- interface of Al$_{0.375}$Ga$_{0.625}$As with In$_{0.3125}$Al$_{0.6875}$As$_{0.875}$P$_{0.125}$ on a (110) GaAs substrate: ML-HSE06 + spin-orbit coupling (remark: this method failed a lab check) VBO (Al$_{0.375}$Ga$_{0.625}$As − In$_{0.3125}$Al$_{0.6875}$As$_{0.875}$P$_{0.125}$) 0.07 eV
- InAs0.1875P0.8125/Zn0.3125Cd0.6875Se on InP(001): ML-HSE06 + spin-orbit coupling (remark: this method failed a lab check) VBO (InAs$_{0.1875}$P$_{0.8125}$ − Zn$_{0.3125}$Cd$_{0.6875}$Se) 0.44 eV
- interface of In$_{0.1875}$Al$_{0.8125}$Sb with Al$_{0.75}$Ga$_{0.25}$Sb on a (001) GaSb substrate: ML-HSE06 + spin-orbit coupling (remark: this method failed a lab check) VBO (In$_{0.1875}$Al$_{0.8125}$Sb − Al$_{0.75}$Ga$_{0.25}$Sb) 0.04 eV
- interface of InAs$_{0.75}$P$_{0.25}$ with In$_{0.5}$Ga$_{0.5}$As$_{0.75}$P$_{0.25}$ on a (001) AlAs$_{0.375}$Sb$_{0.625}$ substrate: ML-HSE06 + spin-orbit coupling (remark: this method failed a lab check) VBO (InAs$_{0.75}$P$_{0.25}$ − In$_{0.5}$Ga$_{0.5}$As$_{0.75}$P$_{0.25}$) -0.07 eV